Calculated results with some random noise added

Within approximate r2SCAN, Cu migration by the interstitial mechanism in ZrO2 in P21/c (monoclinic, charge +2, unpaired electrons: 1) is found to have a long-range migration barrier (in all three dimensions) of 3.16 eV.
A Hf atom occupying an Al site paired with a Zr atom occupying an Al site in sapphire (Al2O3) was studied in approximate HSE06, where its position of the +1/0 level above the VBM equals 5.81 eV.
The Ga_Si-Hf_Si complex in α-quartz SiO2 was studied in approximate HSE06 (remark: Ga_Si–Hf_Si(0) has rearranged away from the named sites; Ga_Si–Hf_Si(-1) is lower with its parts further apart), where its ε(0/-1) − E_V equals 1.66 eV.
Migration of interstitial Ar in Y2O3 in Ia-3 (bixbyite, charge 0) was studied in approximate r2SCAN, where its long-range migration barrier (in all three dimensions) equals 2.09 eV.
Within approximate HSE06, N on O's site next to Ta on Hf's site in monoclinic HfO2 is found to have a transition level below conduction band (0/-1) of 0.74 eV.
The 1NN complex of the Mg-on-Ti substitution with the H_i defect in antiferrodistortive SrTiO3 was studied in approximate HSE06 (remark: sensitive to the host's soft mode; the perfect host can distort, which the reference lacks; the host may rearrange around Mg_Ti–H_i(+1)), where its thermodynamic charge transition level (+1/-1) from the valence band equals 1.02 eV.
Within approximate HSE06, gallium replacing a hafnium atom beside an aluminum atom occupying a hafnium site in Hf0.5Zr0.5O2 in hafnia's polar orthorhombic form, with Hf and Zr in alternate (001) planes is found to have a stabilization energy of the pair in Al_Hf(-1) + Ga_Hf(-1) → Al_Hf–Ga_Hf(-2) of 0.32 eV.
A complex of C at a site normally held by Ga and a single Fe atom replacing Ga at nearest-neighbour separation in wurtzite GaN was studied in approximate HSE06, where its +2/+1 thermodynamic level (from VBM) equals -0.02 eV.
Migration of interstitial Fe in BN in F-43m (zinc-blende, charge +2) was studied in approximate HSE06 (remark: At the highest saddle the closed shell isn't the lowest electronic state), where its rate-limiting migration barrier (in all three dimensions) equals 3.56 eV.
Within approximate HSE06, In_i with charge +3 in β-Ga2O3 (remark: In r2SCAN a form with the displaced host atom further from the guest, or the host further rearranged, lies up to 0.2 eV below the lowest compact form) is found to have an activation energy for migration (along [0 1 0]) of 1.11 eV.
Within approximate HSE06, a complex of the Si-on-Ga substitution and the Mg_Ga substitutional defect at nearest-neighbour separation in zinc-blende GaAs is found to have a reaction energy gain for Mg_Ga(-1) + Si_Ga(+1) → Mg_Ga–Si_Ga(0) of 0.3 eV.
N on S's site in bulk 2H-MoS2 was studied in approximate HSE06, where its location of ε(0/-1) above the valence band edge equals 0.13 eV.